Learned estimates of DFT results for possibly hypothetical materials.

formula, space group, system, functional, remark, result
Na2FeO2, Immm, "Fe on Na's site, in the growth that favours it most", ML-r²SCAN with HSE06 band edges, further charges may be stable, formation energy with Fermi level in mid gap 1.61 eV
monoclinic WB2, C2/c, (1 1 0) surface, ML-r2SCAN, -, surface energy 2.62 J/m²